Properties predicted by machine learning for real and hypothetical materials (not simulated directly).

Crystal, Symmetry, Functional, Static k value
trigonal Ba35ZnO36, "P3m1, no. 156", ML-r2SCAN meta-GGA, 29